Surrogate-model predictions

| formula | symmetry | case | functional | remark | result |
|---|---|---|---|---|---|
| Hf1 O2 | Pca2₁, #29 | Re–F complex (ReHf–FO) | ML-hybrid DFT (HSE06) | shallow levels aren't counted | (−6/−4) thermodynamic transition level above the valence band edge 5.89 eV |
| Co1 Si2 | Fm3̄m, #225 | diffusion of the Mg_Si-V_Si complex, fluorite-type | estimated DFT (r2SCAN) | - | migration barrier 2.02 eV |
| Hf1 O4 Zr1 | Pc, #7 | H–Fe complex (Hᵢ–Fe_Zr), an ordered alloy | ML-predicted hybrid DFT (HSE06) | - | E_b (positive means attraction) for Fe_Zr′′ + Hᵢ′ -> (Fe_Zr–Hᵢ)′′′ 0.04 eV |
| rutile GeO₂ | - | Sn–Fe complex (SnGe–FeGe) | surrogate hybrid DFT (HSE06) | - | E_b (positive means attraction) for Fe_Ge• + Sn_Ge× -> (Fe_Ge–Sn_Ge)• 0.12 eV |
| rock-salt ZrN | #225 | vacancy-mediated Ag diffusion on the N sublattice | ML-DFT (r2SCAN) | - | migration barrier 4.29 eV |
| α-GaN | - | P–P complex (PN–PGa) | estimated hybrid DFT (HSE06) | shallow levels aren't counted | (0/+2) thermodynamic transition level below the conduction band edge 0.47 eV |
| monoclinic ZrO2 | P21/c | Nb on Zr's site next to interstitial Cl | ML-predicted hybrid DFT (HSE06) | shallow levels aren't counted | (+2/+3) thermodynamic transition level above the valence band edge 0.32 eV |
| diamond (C) | - | Be–Be complex (Beᵢ–Be_C) | surrogate hybrid DFT (HSE06) | shallow levels aren't counted | (−1/0) thermodynamic transition level above the valence band edge 2.25 eV |
| rhombohedral LaAlO₃ | - | Zn–Ga complex (ZnAl–GaLa) | ML-estimated hybrid DFT (HSE06) | - | E_b (positive means attraction) for neutral defects 0.39 eV |
| A-type La₂O₃ | - | Sr–Be complex (SrLa–BeLa) | ML-hybrid DFT (HSE06) | - | E_b (positive means attraction) for Be_La′′′ + Sr_La′ -> (Be_La–Sr_La)′′′′ -0.15 eV |
| wurtzite ZnO | - | Zn–Ta complex (Znᵢ–Ta_Zn) | estimated hybrid DFT (HSE06) | shallow levels aren't counted | (+2/+3) thermodynamic transition level above the valence band edge 1.93 eV |
| zinc-blende SiGe | - | As–Al complex (AsSi–AlGe), an ordered alloy | surrogate hybrid DFT (HSE06) | - | E_b (positive means attraction) for neutral defects 1.77 eV |